Surrogate-model predictions

Crystal; Method; Remark; Interfacial work of separation [J m-2]
Fm-3m Cu(100) on Pm-3m ThRh3(100); ML-estimated r2SCAN+rVV10; -; 4
film of cubic Cr(100) on orthorhombic NiSi(111); ML-estimated r2SCAN+rVV10; -; 3.76
Cmce Ga(100) on P-3m1 CaMg2As2(10-11); ML-estimated r2SCAN+rVV10; this method failed a lab check: work of separation; 0.84
film of cubic Al(110) on hexagonal WC(11-20); ML-estimated r2SCAN+rVV10; -; 3.59